# Properties predicted by machine learning for materials that may not exist

formula & functional & remark & low-frequency dielectric constant \\
\hline
a-Hf₀.₄₉Y₀.₃₅Al₀.₁₁Ta₀.₀₅O₁.₇₉ & ML-r2SCAN & a learned potential made the glass & 18.4 \\
a-La₀.₈₇Y₀.₁₃Ox & ML-r2SCAN & a learned potential made the glass & 25.4 \\